Estimated by a model fitted to DFT

{"compound": "Li3N(10-10) [P6/mmm] covered by AlInP2(100) [P-4m2] [zincblende (110)]", "method": "ML-r²SCAN+rVV10", "separation work [J/m²]": 1.51}
{"compound": "RuSi(110) [P2_13] covered by NaI(100) [Fm-3m]", "method": "ML-r²SCAN+rVV10", "separation work [J/m²]": 0.43}
{"compound": "Y2Ti2O7(110) [Fd-3m] covered by Na(110) [Im-3m]", "method": "ML-r²SCAN+rVV10", "remark": "this method failed a lab check: work of separation", "separation work [J/m²]": 0.85}
{"compound": "P-62m SrP(10-10) on P4/nmm LaCuOS(001)", "method": "ML-r²SCAN+rVV10", "separation work [J/m²]": 1.8}
{"compound": "MgAu(100) [Pm-3m] covered by Mo2B(211) [I4/mcm]", "method": "ML-r²SCAN+rVV10", "separation work [J/m²]": 2.71}
{"compound": "BaSb2O6(10-11) [P-31m] covered by Co(100) [Fm-3m]", "method": "ML-r²SCAN+rVV10", "remark": "this method failed a lab check: work of separation", "separation work [J/m²]": 1.8}
{"compound": "AlP(111)A [F-43m] covered by MgBe2N2(0001) [P-3m1]", "method": "ML-r²SCAN+rVV10", "separation work [J/m²]": 0.67}
{"compound": "R-3m Ba3Nb2O8(01-12) on F-43m CdS(110)", "method": "ML-r²SCAN+rVV10", "separation work [J/m²]": 0.94}